Estimated by a model fitted to DFT

Calculations on a complex of Sn at a site normally held by Ga and Mo at a site normally held by Ga at nearest-neighbour separation in β-Ga2O3 with surrogate HSE06 yield a binding energy in the neutral charge state of -0.03 eV.
Calculations on the Ba_Zr-Re_Zr pair in monoclinic ZrO2 with ML-predicted HSE06 yield an association energy for Ba_Zr(-2) + Re_Zr(+1) → Ba_Zr–Re_Zr(-1) of 0.69 eV.
Calculations on a nearest-neighbor pair of a Cl atom at an interstitial site and a Zn atom occupying a Ga site in wurtzite GaN (space group P63mc) with estimated HSE06 yield an association energy for Zn_Ga(0) + Cl_i(+1) → Zn_Ga–Cl_i(+1) of 0.78 eV.
With estimated HSE06, we obtain for P on Ga's site next to P on Ga's site in ZB GaAs a fixed-charge binding energy for P_Ga(0) + P_Ga(0) → P_Ga–P_Ga(0) of 0.53 eV.
With ML-estimated HSE06, we obtain for the Ti_Cd substitutional defect directly beside Na on the Cd sublattice in zinc-blende CdTe (space group F-43m) a binding energy in the neutral charge state of 1.19 eV.
Calculations on an extra, interstitial Cu atom next to a N_i interstitial in Hf0.5Zr0.5O2 in hafnia's polar orthorhombic form, with Hf and Zr in alternate (001) planes with ML-estimated HSE06 yield a complex binding energy with E_F at mid-gap of 0.63 eV.
Calculations on substitutional N on the O sublattice beside In substituting for Ge in alpha-quartz GeO2 with estimated HSE06 yield a defect-pair binding energy for In_Ge(-1) + N_O(-1) → In_Ge–N_O(-2) of -1.2 eV.
With ML-estimated HSE06, we obtain for Nb on Si's site next to interstitial Cu in low quartz (SiO2) a charge-conserving binding energy for Nb_Si(0) + Cu_i(+1) → Nb_Si–Cu_i(+1) of 0.58 eV.
With estimated HSE06, we obtain for Sb on the Zn site paired with a Te_i interstitial in zinc-blende ZnTe an energy released by the reaction Sb_Zn(0) + Te_i(0) → Sb_Zn–Te_i(0) of 0.4 eV.
With ML-predicted HSE06, we obtain for the Al_Hf-K_i pair in monoclinic HfO2 (space group P21/c) an energy released by the reaction Al_Hf(-1) + K_i(+1) → Al_Hf–K_i(0) of 1.06 eV.
With estimated HSE06, we obtain for Sr occupying one Y site paired with substitutional Ba on the Y site at nearest-neighbour distance in C-type Y2O3 a stabilization energy of the pair in Ba_Y(+1) + Sr_Y(0) → Ba_Y–Sr_Y(+1) of 0.62 eV.
With surrogate HSE06, we obtain for Ge occupying one W site with a single Li atom replacing W as its nearest neighbour in tungstenite (WS2) (space group P63/mmc) a neutral-state association energy of 0.69 eV.